| Formula | Space group | System | Theory | Remark | Result |
|---|---|---|---|---|---|
| triclinic GaTa3N6 | No. 2 | nitrogen monovacancy (V(N)) | ML-HSE | further charges may be stable | transition level above valence band (0/-1) 2.43 eV |
| Cu2B2TeS3 | P21 | - | ML-HSE | without LO-TO splitting | highest zone-center phonon 692 cm-1 |